Learned estimates of DFT results for materials that may not exist (not first-principles results).

## ZnNi5 (space group Pmmn, #59)
ML-r2SCAN meta-GGA results
bulk modulus K: 200 GPa

## InZnAgTe3 (space group I-42d, #122), temperature: 300
ML-r2SCAN meta-GGA results
isotropic average of the lattice thermal conductivity tensor at 300 K without isotopic disorder (phonon Boltzmann equation, r2SCAN meta-GGA): 2.42 W m⁻¹ K⁻¹

## ZrZnGa2O6 (space group Ibca, #73)
ML-HSE06 hybrid DFT results
static dielectric constant κ: 18.6

## CeGeN (space group R-3m, #166), (01-12) face
ML-RPBE results
ΔE_N (RPBE): 0.31 eV

## PdAs2 on AlN(0001)
ML-r²SCAN with HSE06 band edges results
remark: this method failed a lab check
Schottky barrier Φn: 2.19 eV

## La2Pt3CuAs4 (space group P-4m2)
ML-r2SCAN meta-GGA results
plasma frequency: 3.52 eV

## MgS(100) (Fm-3m)/NaMnF3(100) (Pm-3m) heterojunction
ML-r²SCAN+rVV10 with HSE06 band edges results
valence band step from the substrate to the film: 0.92 eV

## PbPtTeO6 (space group P-31c)
an ML model of an optimally tuned hybrid with spin-orbit coupling results
predicted energy gap: 3.40 eV

## Co2CaO4 (space group P21/m, #11), (101) face
ML-r2SCAN meta-GGA results
surface energy σ: 1.54 J/m^2

## Sn2Te (space group Cmcm, #63)
ML-vdW-DF3-opt2 results
formation energy from the elements: -0.09 eV atom⁻¹

## Ga11V6Na12Ge13 (space group P63/mcm, #193)
ML-r²SCAN+rVV10 results
G-modulus: 37.6 GPa

## Ga4Ir2Ac (space group Pnma, #62)
ML-r2SCAN meta-GGA results
G-modulus: 42.9 GPa

## SrNaN (space group P42/mmc, #131), (100) face, from the bulk band edges
ML-HSE06 hybrid DFT results
E_vac − E_VBM: 2.40 eV

## SnTlAsS (space group R3m, #160)
ML-HSE06 hybrid DFT results
predicted energy gap: 0.45 eV

## β-gallia-structured Ga2O3(100) covered by La(001)
ML-r²SCAN+rVV10 with HSE06 band edges results
Schottky barrier Φn: -0.06 eV

## Aea2 Si2CN4(100) on P63mc ZnO(10-10)
ML-r²SCAN+rVV10 with HSE06 band edges results
valence band step from the substrate to the film: 0.22 eV

## largely disordered AlIr/ZrO2 gate stack
ML-r2SCAN meta-GGA results
remark: a learned potential made the glass
work of adhesion Wad for rigid separation: 3.27 J/m^2

## Nb2O5 (space group C2/c, #15), W-on-Nb substitution (W_Nb)
ML-r²SCAN with HSE06 band edges results
remark: further charges may be stable
donor level (+1/0) above Ev: 3.56 eV

## Sn5Au4Ca (space group Immm, #71), (010) face
ML-r2SCAN meta-GGA results
vacuum work function: 4.18 eV

## GaCr3Te4AsO17 (space group R-3m, #166)
ML-r²SCAN+rVV10 results
G-modulus: 61 GPa

## TaSb25Se40 (space group R3, #146), (02-21) face, from the bulk band edges
ML-HSE06 hybrid DFT results
E_vac − E_VBM: 5.22 eV

## Pnma NiGe(011) on Fm-3m Th(110)
ML-r²SCAN+rVV10 results
remark: this method failed a lab check
work of separation W_sep: 3.16 J/m^2

## Nb2SrO4 (space group Pnnm, #58), temperature: 300
ML-r2SCAN meta-GGA results
isotropic average of the lattice thermal conductivity tensor at 300 K without isotopic disorder (phonon Boltzmann equation, r2SCAN meta-GGA): 22.7 W m⁻¹ K⁻¹

## MnNaAsO4 (space group Pnma, #62), (101) face
ML-r²SCAN+U results
E_vac − E_VBM: 4.60 eV

## non-crystalline AlLaMgON (23.7 at.% Al, 10.5 at.% La, 9.7 at.% Mg, 46 at.% O and 10.1 at.% N)
an ML model of a learned potential results
mass density: 4.02 g cm⁻³

## double-layer TaCo2Te2
ML-r²SCAN+rVV10 results
remark: this method failed a lab check
ideal work of separation: 0.378 J/m^2

## CaIr3Si4 (space group P4/mmm)
ML-r2SCAN meta-GGA results
formation energy from the elements: -0.79 eV atom⁻¹

## GaAs0.5625Sb0.4375/In0.25Ga0.75P on GaP(001)
ML-HSE06 + SOC results
remark: this method failed a lab check
valence band step from the second layer to the first layer: 1.21 eV

## PdV3Zr2 (space group P63/mmc, #194), (10-13) face
ML-RPBE results
CO adsorption energy using the revised PBE functional of Hammer, Hansen and Nørskov: -2.98 eV

## Zr2SiHTe2 (space group P-4m2, #115), (001) face
ML-RPBE results
ΔE_N (RPBE): 1.64 eV

## Ti2In5 contact to 3C-SiC(001)
ML-r²SCAN with HSE06 band edges results
remark: this method failed a lab check
Schottky barrier Φn: 0.40 eV

## I4mm BaSrTi2O6(100) [perovskite (110)] on P21/c Pd7Se2(001)
ML-r²SCAN+rVV10 results
remark: this method failed a lab check
work of separation W_sep: 1.09 J/m^2